Values estimated by a neural network for materials that may not exist

| Compound | Symmetry | System | Theory | Remark | Result |
|---|---|---|---|---|---|
| Zn2WO4 | P-1 | V on Zn's site | ML-r2SCAN with HSE06 band edges | further charges may be stable | transition level above valence band (0/-1) 1.45 eV |
| RhRuP | P-4m2 | (001) surface | an ML model of the study of adsorption in HSE06 (starting from r2SCAN's structures) | - | adsorption energy of OH by HSE06 -0.13 eV |
| amorphous Ta76Mo16Y8 oxide | - | - | ML-r2SCAN+rVV10 | a learned potential made the glass | Young's modulus 82 GPa |
| ML antimonene/Cu(111) | - | - | ML-r2SCAN+rVV10 with HSE06 band edges | this method failed a lab check | electron barrier 0.69 eV |
| Al₉Au₂Mg₃NdSi₈Tb₃ | Cmmm | - | ML-r2SCAN meta-GGA | - | shear modulus 55 GPa |
| RbK3P2O5 | Cm | - | ML-HSE06 hybrid DFT | - | predicted band gap 4.24 eV |
| Cs₃K₃Na₂Po₄ | P4̄m2 | - | ML-r2SCAN+rVV10 | - | energy of formation -1.08 eV per atom |
| RbBa2PaO5 | Immm | - | ML-r2SCAN meta-GGA | - | mean lattice thermal conductivity with one isotope of each element at 300 K by the Boltzmann equation in r2SCAN 1.93 W/(m K) |
| β-Al0.25Ga1.75O3/β-Al0.75In0.5Ga0.75O3 on β-In0.25Ga1.75O3(−201) | - | - | an ML model of a dielectric-dependent hybrid + SOC | this method failed a lab check | electron barrier from the first layer into the second 0.16 eV |
| ML SnS/Ta(110) | - | - | ML-r2SCAN+rVV10 | - | unrelaxed work of separation 4.64 J/m² |
| non-crystalline Al-Ca-Ba-O-N (cation ratio Al:Ca:Ba = 51:27:22, N/(N+O) = 0.06) | - | - | ML-r2SCAN+rVV10 | a learned potential made the glass | Young's modulus 79 GPa |
| SrPa2B2Se8 | R-3m | - | ML-r2SCAN+rVV10 | without LO-TO splitting | top optical phonon 619 cm⁻¹ |
| Ga₂N₉W₆ | P6̄2m | - | ML-r2SCAN meta-GGA | - | predicted band gap 0.00 eV |
| Cu₈Ru₁₂Sc₃Si₁₂ | P4/mmm | - | ML-r2SCAN meta-GGA | - | shear modulus 100 GPa |
| ScSn₂/GaN(0001̄) interface | - | - | ML-r2SCAN with HSE06 band edges | this method failed a lab check | electron barrier 0.44 eV |
| BHf₅N₄ | I4/m | - | ML-r2SCAN meta-GGA | - | mean linear thermal expansion at 300 K 6.5 ppm/K |
| CdGa₂S₂Se₂ (111̄) surface | C2 | - | ML-r2SCAN meta-GGA | - | ionization potential 6.26 eV |
| Ba₂O₅Sc₂ (010) surface | Pbam | - | ML-r2SCAN meta-GGA | - | ionization potential 4.17 eV |
| Ca2AgYTe4 | P2/m | - | ML-r2SCAN+rVV10 | - | hole mass 0.48 m_e |
| Ga₁₁Na₅S₃Sb₆Se₉Si | P1 | - | ML-r2SCAN+rVV10 | - | bulk modulus 38.5 GPa |
| Bi2Al4O9 | Pbam | - | ML-r2SCAN meta-GGA | - | bulk modulus 120 GPa |
| Bi₂Se₃ | C2/m | fluorine-on-selenium substitution (F_Se), in the growth that favours it most | ML-r2SCAN+rVV10 with HSE06 band edges | further charges may be stable | formation energy with Fermi level in mid gap 0.33 eV |
| C₂LiSe₂TaTiZr (0001) surface | R3̄m | - | an ML model of the study of adsorption in HSE06 (starting from r2SCAN's structures) | - | adsorption energy of H by HSE06 0.82 eV |
| Li2BaO4 | Fddd | (001) surface, from the bulk band edges | ML-HSE06 hybrid DFT | - | ionization potential 5.01 eV |